Machine-learned estimates follow: all values approximate what the named method would give, and none is a calculation or measurement. Some random noise has been added.

System: the Ti(0001)/WC-ended W2C(110) (ζ-Fe2N structure) boundary decorated with a sheet density of 7.5e14 F atoms per cm² (remark: not checked against measurements); functional: ML-predicted r2SCAN; work of separation: about 2.9 J/m².
The predicted binding energy for a pair of adjacent defects in GaSb (F-43m) comprising substitutional Sn on the Ga site and a vacancy on the Sb sublattice (remark: all defects neutral), using ML-predicted HSE06, is 1.7 eV.
The ML-predicted r2SCAN functional places the segregation energy (minimum dopant energy over interface sites minus its energy within the semiconductor) for a single P atom replacing Ge at the buried interface of RhTe2-covered Ge(110) (remark: an idealized interface) at -0.7 eV.
In this work, the total complex binding energy (summed formation energies of the neutral constituents minus that of the neutral cluster) for a vacancy with one B and three P on neighbouring lattice sites in germanium at the ML-predicted HSE06 level is about 4.5 eV.
For reference, the ML-predicted HSE06 interstitial trapping energy (energy before capture minus energy after, neutral charge states throughout) for an interstitial Au atom bound to a vacancy decorated with one P on adjacent substitutional sites in Si (Fd-3m) is 5.8 eV.
With the ML-predicted HSE06 functional, the total complex binding energy (summed formation energies of the neutral constituents minus that of the neutral cluster) for a complex of one vacancy and one Al and one P on adjoining lattice sites in Ge (Fd-3m) works out to 2.3 eV.
Going by ML-predicted HSE06, the binding energy (drop in energy from two distant neutral defects to one neutral pair) for a pair of adjacent defects in SiGe, ordered as zinc blende (the real alloy is random) comprising Hf on the Si sublattice and an extra Pt atom between lattice sites should be 1.62 eV.
For the segregation energy per atom (most stable interface position minus a position inside the semiconductor) for the Zr interstitial at the SiGe(001) face beneath a layer of ScGe (remark: an idealized interface), the ML-predicted r2SCAN value is about -1.4 eV.
With ML-predicted r2SCAN, the interfacial segregation energy for a single N atom replacing Ge at the junction of Pt and Ge(111) (remark: an idealized interface) is -2.2 eV.
For reference, the ML-predicted r2SCAN relaxed interfacial work of separation for the Cr(110)/rock salt-type ZrN(110) junction incorporating a sheet density of 2.3e14 Ti atoms per cm² (remark: not checked against measurements) is about 3.28 J/m².
The predicted relaxed film-substrate work of separation for an overlayer of Sb(0001) on fluorite-type CoSi2(110) with an amount of H equivalent to 1.71 ML at the buried interface (remark: not checked against measurements), using ML-predicted r2SCAN, is 0.3 J/m².
With the ML-predicted r2SCAN functional, the film-substrate work of separation (including relaxation, with the impurity remaining on the surface where it is more stable) for Ir(111) deposited over an amount of N equivalent to 0.56 ML on B-ended aluminium diboride-type TiB2(0001) (remark: not checked against measurements) works out to 1.36 J/m².
The ML-predicted HSE06 value of the neutral-state binding energy for a single Zr vacancy and substitutional Ga on the Zr site side by side in zircon, ZrSiO4 is -0.09 eV.
The ML-predicted r2SCAN data give the best-site segregation energy (interface minus semiconductor interior) for C occupying one Si site at the interface that Si(110) forms with YAu (remark: an idealized interface) as about -1.1 eV.
When O at an interstitial site at the interface between YRh5 (relaxed from COD 1523668) and Si(110) (remark: an idealized interface) is treated with ML-predicted r2SCAN, the best-site segregation energy (interface minus semiconductor interior) is about -0.4 eV.
